# Values estimated by a neural network for real and hypothetical materials (not simulated directly)

SrMn3Zn2Si3O15 (space group R3) by ML-r2SCAN+U shifted to the HSE06 gap => birefringence Δn at 589 nm 0.066
Zn<sub>2</sub>Al<sub>4</sub>TeAs<sub>2</sub>P<sub>2</sub>S (space group No. 12) by ML-r2SCAN+rVV10 shifted to the HSE06 gap => birefringence Δn at 589 nm 0.066
Mn<sub>3</sub>Fe<sub>2</sub>AlAs<sub>6</sub>O<sub>24</sub> (space group No. 1) by ML-r2SCAN+U shifted to the HSE06 gap => birefringence Δn at 589 nm 0.122
Cd<sub>2</sub>RaO<sub>4</sub> (space group No. 62) by ML-r2SCAN shifted to the HSE06 gap => birefringence Δn at 589 nm 0.55
Fe<sub>2</sub>NiCuBa<sub>2</sub>F<sub>14</sub> (space group No. 15) by ML-r2SCAN+U shifted to the HSE06 gap => birefringence Δn at 589 nm 0.0180
SnK<sub>2</sub>Se<sub>2</sub>S (space group No. 121) by ML-r2SCAN+rVV10 shifted to the HSE06 gap => birefringence Δn at 589 nm 0.232
C<sub>15</sub>H<sub>11</sub>VO<sub>3</sub>Te (space group No. 2) by ML-r2SCAN+rVV10 shifted to the HSE06 gap => birefringence Δn at 589 nm 0.60
Bi<sub>7</sub>Si<sub>2</sub>O<sub>12</sub> (space group No. 15) by ML-r2SCAN+U shifted to the HSE06 gap => birefringence Δn at 589 nm 0.59
In<sub>2</sub>MgF<sub>8</sub> (space group No. 12) by ML-r2SCAN+rVV10 shifted to the HSE06 gap => birefringence Δn at 589 nm 0.034
CaC<sub>2</sub>Br<sub>6</sub> (space group No. 12) by ML-r2SCAN+rVV10 shifted to the HSE06 gap => birefringence Δn at 589 nm 0.172
UAg<sub>2</sub>Tl<sub>2</sub>Te<sub>4</sub> (space group No. 12) by ML-r2SCAN+rVV10 shifted to the HSE06 gap => birefringence Δn at 589 nm 0.36
GeTiO<sub>3</sub> (space group No. 12) by ML-r2SCAN+rVV10 shifted to the HSE06 gap => birefringence Δn at 589 nm 0.200
K<sub>2</sub>H<sub>3</sub>ClF<sub>10</sub> (space group No. 35) by ML-r2SCAN shifted to the HSE06 gap => birefringence Δn at 589 nm 0.147
AuBiCaTe<sub>3</sub> (space group No. 11) by ML-r2SCAN+rVV10 shifted to the HSE06 gap => birefringence Δn at 589 nm 0.60
C<sub>15</sub>H<sub>10</sub>RbVO<sub>5</sub> (space group No. 4) by ML-r2SCAN+rVV10 shifted to the HSE06 gap => birefringence Δn at 589 nm 0.27
orthorhombic Cs2ZnSiSe4 (space group No. 70) by ML-r2SCAN+rVV10 shifted to the HSE06 gap => birefringence Δn at 589 nm 0.122
Pd<sub>3</sub>MgSr<sub>3</sub>Ba<sub>2</sub>S<sub>6</sub>O<sub>27</sub> (space group No. 156) by ML-r2SCAN shifted to the HSE06 gap => birefringence Δn at 589 nm 0.057
HgCs<sub>2</sub>S<sub>2</sub> (space group No. 55) by ML-r2SCAN+rVV10 shifted to the HSE06 gap => birefringence Δn at 589 nm 0.39
PdNi<sub>2</sub>O<sub>4</sub> (space group No. 65) by ML-r2SCAN+U shifted to the HSE06 gap => birefringence Δn at 589 nm 0.28
BaAg2ZnF8 (space group P-1) by ML-r2SCAN shifted to the HSE06 gap => birefringence Δn at 589 nm 0.37
Cu<sub>2</sub>SrS<sub>2</sub> (space group No. 164) by ML-r2SCAN+rVV10 shifted to the HSE06 gap => birefringence Δn at 589 nm 0.087
Sr<sub>2</sub>AgTlI<sub>6</sub> (space group No. 146) by ML-r2SCAN+rVV10 shifted to the HSE06 gap => birefringence Δn at 589 nm 0.027
MnNa<sub>2</sub>Si<sub>2</sub>Te<sub>6</sub> (space group No. 140) by ML-r2SCAN+rVV10 shifted to the HSE06 gap => birefringence Δn at 589 nm 0.60
C<sub>15</sub>H<sub>11</sub>NO<sub>3</sub>P (space group No. 2) by ML-r2SCAN+rVV10 shifted to the HSE06 gap => birefringence Δn at 589 nm 0.40
Sc<sub>2</sub>YGe<sub>6</sub>SbTe<sub>12</sub> (space group No. 2) by ML-r2SCAN+rVV10 shifted to the HSE06 gap => birefringence Δn at 589 nm 0.90
C<sub>17</sub>H<sub>16</sub>Ge<sub>2</sub>O (space group No. 1) by ML-r2SCAN+rVV10 shifted to the HSE06 gap => birefringence Δn at 589 nm 0.126
Ga<sub>5</sub>Y<sub>3</sub>La<sub>2</sub>Se<sub>15</sub> (space group No. 185) by ML-r2SCAN+U shifted to the HSE06 gap => birefringence Δn at 589 nm 0.040
La<sub>8</sub>Lu<sub>2</sub>O<sub>15</sub> (space group No. 2) by ML-r2SCAN shifted to the HSE06 gap => birefringence Δn at 589 nm 0.0062
Sn<sub>10</sub>Pu<sub>2</sub>Ca<sub>3</sub>Te<sub>15</sub> (space group No. 6) by ML-r2SCAN+rVV10 shifted to the HSE06 gap => birefringence Δn at 589 nm 0.50
ThSm<sub>2</sub>S<sub>5</sub> (space group No. 62) by ML-r2SCAN+rVV10 shifted to the HSE06 gap => birefringence Δn at 589 nm 0.049
NpTh<sub>3</sub>Ca<sub>3</sub>N<sub>8</sub> (space group No. 166) by ML-r2SCAN shifted to the HSE06 gap => birefringence Δn at 589 nm 0.27
CdCe<sub>3</sub>AsS<sub>7</sub> (space group No. 15) by ML-r2SCAN shifted to the HSE06 gap => birefringence Δn at 589 nm 0.047